# Approximate values from a learned model for materials that may not exist (not first-principles results)

formula	space group	method	abs. cross section per particle volume (small sphere in water, 400–700 nm) [μm²/μm³]
Ga₄CoNiRh₄Au₂	#21	ML-r2SCAN	16.8
Ba₄SmCu₃O₉	#166	ML-r2SCAN	6.01
Si₃Mg	#139	ML-r2SCAN	7.36
Cd₃Fe₂PdO₉	#164	ML-r2SCAN+U	14.4
SrMgCuAg2As3	P4/nmm	ML-r2SCAN	10.5
VCr₂Re₃B₃	#183	ML-r2SCAN	9.4
CoAuP	#156	ML-r2SCAN	14.9
La₄ZrVSn₈Pt₆	#115	ML-r2SCAN	15.9
La₂Ag₃In₄Ga	#115	ML-r2SCAN	17.4
Ti₈CuTe₄Se₃	#166	ML-r2SCAN+rVV10	17.4
Hf₆MnSi₂	#189	ML-r2SCAN	14.6
Ru₂MnZn	#49	ML-r2SCAN	9.8
NiPdGe₂	#11	ML-r2SCAN	13.9
BrGeNi₂	#123	ML-r2SCAN	20.7
Rh₂ZnIn	#123	ML-r2SCAN	18.0
NiSi₃Sn	#12	ML-r2SCAN	9.4